| Crystal | Space group | System | Method | Remark | Result |
|---|---|---|---|---|---|
| amorphous Sn59S34Al7 oxide | - | - | ML-r²SCAN+rVV10 | a learned potential made the glass | formation energy per atom -1.83 eV per atom |
| single-layer Bi₂Se₃ supported on Ag (100) | - | - | ML-r²SCAN+rVV10 with HSE06 band edges | this method failed a lab check | Ec − EF at the interface -0.89 eV |
| a-Se-Sb-Ga (10 at.% Sb and 5 at.% Ga, balance Se) | - | - | ML-r²SCAN+D3 | a learned potential made the glass | predicted Eg excluding tail states 1.26 eV |
| carbon | P6₃/mmc | dilute Cu dopant | ML-r²SCAN+rVV10 | - | enthalpy of solution from the pure element 6.87 eV |